Approximate values from a learned model for known or invented materials.

[ML-r2SCAN+rVV10] K2FrAcTe3 [P213, cubic], temperature: 300: κL (avg., isotopically pure, 300 K, r2SCAN-BTE) = 0.5 W/mK
[ML-DFT (r2SCAN)] KAu(IO3)4 [P1, triclinic], temperature: 300 K: lattice thermal conductivity without isotope scattering = 1.0 W/mK
[ML-DFT (r2SCAN)] SmCuS2 [P21/c], temperature: 300: κL (avg., isotopically pure, 300 K, r2SCAN-BTE) = 1.7 W/mK
[ML-DFT (r2SCAN)] HgBeO2 [Immm, orthorhombic]: κL (avg., isotopically pure, 300 K, r2SCAN-BTE) = 16 W/mK
[ML-DFT (r2SCAN)] SrBiFeTiO6 [Pc, monoclinic], temperature: 300 K: lattice thermal conductivity without isotope scattering = 2.0 W/mK
[ML-r2SCAN+rVV10] Y2GeMoO8 [I-4, tetragonal]: κL (avg., isotopically pure, 300 K, r2SCAN-BTE) = 4 W/mK
[ML-r2SCAN+rVV10] BaAc3Ir3NiC8 [P41], temperature: 300: κL (avg., isotopically pure, 300 K, r2SCAN-BTE) = 3.2 W/mK
[ML-r2SCAN+rVV10] InGaAl2Sb4 [I-4], temperature: 300: κL (avg., isotopically pure, 300 K, r2SCAN-BTE) = 20 W/mK
[ML-r2SCAN+rVV10] RuOsTe4 [P212121, orthorhombic], temperature: 300 K: lattice thermal conductivity without isotope scattering = 18 W/mK
[ML-DFT (r2SCAN)] La2Zn4ThO4S5 [P-4m2, tetragonal], temperature: 300: κL (avg., isotopically pure, 300 K, r2SCAN-BTE) = 6 W/mK
[ML-r2SCAN+rVV10] MgAl2Te4 [I-4], at 300 K: lattice thermal conductivity without isotope scattering = 5 W/mK
[ML-DFT (r2SCAN)] AlIn5Ga4S12 [I4mm, tetragonal]: κL (avg., isotopically pure, 300 K, r2SCAN-BTE) = 0.8 W/mK
[ML-r2SCAN+rVV10] Ca3Al2P4 [C2/c, monoclinic], temperature: 300 K: lattice thermal conductivity without isotope scattering = 3.0 W/mK
[ML-DFT (r2SCAN)] Sr6Gd2Al8Zn2SeO26 [P-1, triclinic], temperature: 300 K: lattice thermal conductivity without isotope scattering = 3 W/mK
[ML-r2SCAN+rVV10] KCuHfS3 [Cmcm, orthorhombic], temperature: 300: κL (avg., isotopically pure, 300 K, r2SCAN-BTE) = 3.0 W/mK
[ML-DFT (r2SCAN)] Cd2In2GaAsP2 [P-1, triclinic]: κL (avg., isotopically pure, 300 K, r2SCAN-BTE) = 1.2 W/mK